formula; symmetry; method; estimated band gap [eV]
Ba2SrFe6As3N3; Cmcm; ML-hybrid DFT (HSE06); 0.18
CsAgMnBr4; P21/m; ML-hybrid DFT (HSE06); 3.83
LaHfPdSi3; Imm2; ML-hybrid DFT (HSE06); 0.00
K4CrO4(NO3)2; P2_1/c; ML-hybrid DFT (HSE06); 3.98
RbNaSiF6; P312; ML-hybrid DFT (HSE06); 9.32
Li3CeY2S6; C2/m; ML-hybrid DFT (HSE06); 2.51
La3WO6(BO3); P2_1; ML-hybrid DFT (HSE06); 4.77
NaZr12PbSe17; Pmmn; ML-hybrid DFT (HSE06); 0.00
Li25SrBi9; P63/mcm; ML-hybrid DFT (HSE06); 0.78
AgCaTiTaO6; P21; ML-hybrid DFT (HSE06); 3.30
NaHf(HF2)F4; P-1; ML-HSEsol; 9.65
Hf14H9BrN2; P2_1; ML-hybrid DFT (HSE06); 0.00
AgCoVF6; P312; ML-hybrid DFT (HSE06); 3.13
cobalt orthovanadate (Co3V2O8); Cmce; ML-GW (G0W0@r²SCAN); 2.42
CsUPo2; P63/mmc; ML-hybrid DFT (HSE06); 1.03
BaMnSi3Bi4; P2_1/m; ML-hybrid DFT (HSE06); 0.00
Ni4CoSe8; C2/m; ML-hybrid DFT (HSE06); 0.00
Cd(BF4)2; I-4m2; ML-PBE0; 9.24
La3YGaSbO10; P1; ML-hybrid DFT (HSE06); 5.11
Ba2HfVO6; Fm-3m; ML-hybrid DFT (HSE06); 2.31
Co3Cr3Sb2O16; P1; ML-hybrid DFT (HSE06); 1.95
BaAg2SnSe3S; P1; ML-hybrid DFT (HSE06); 0.96
BiNbOF6; Aem2; ML-hybrid DFT (HSE06); 5.25
Rb3Mg5Al2SbTe12; P1; ML-DD-r²SCANH with spin-orbit coupling; 1.85